# Output of a DFT surrogate for known or invented materials (not simulated directly)

compound, space group, system, functional, remark, result
La3MoO6Se12Sn2Ta3, "Pnna, orthorhombic", -, ML-r²SCAN, -, bulk modulus 48 GPa
hafnium dioxide, "P-3m1, trigonal", "N_O, in the growth that favours it most", ML-r2SCAN+rVV10 with HSE06 band edges, further charges may be stable, formation energy with Fermi level in mid gap 1.4 eV
CsI6PbY, "P312, trigonal", -, ML-r2SCAN+rVV10, -, energy of formation -1.4 eV per atom
RuCd2, I4/mmm, (001) surface, ML-RPBE, -, adsorption energy of H by RPBE 0.3 eV
AgK7O12Si4, "Cmcm, orthorhombic", -, ML-r2SCAN and HSE06, -, static permittivity 8
CsGe5Y4(010), "Cmcm, orthorhombic", -, ML-r²SCAN, -, work function 1.5 eV
amorphous Zn46Sn44Ge10 oxide, -, -, ML-r2SCAN+rVV10, a learned potential made the glass, formation energy -1.7 eV/atom
TiRu4Sn6, I-42m, (001) surface, ML-r²SCAN, -, work function 4.4 eV
Ba9GaNi3Sn3, Cm, (010) surface, ML-r2SCAN+rVV10, -, work function 2.4 eV
P63mc BeO(11-20) on R3m CsGeI3(11-20), -, -, ML-r2SCAN+rVV10 with HSE06 band edges, -, valence offset (film less substrate) -3.0 eV
a-H0.35Co0.32B0.23Si0.1, -, -, ML-r²SCAN, a learned potential made the glass; the modulus is about 15% above a fully relaxed glass's, Young's modulus 141 GPa
a-Y0.52Si0.38Ta0.1Ox, -, -, an ML model of a learned potential, -, density 4.5 g/cm³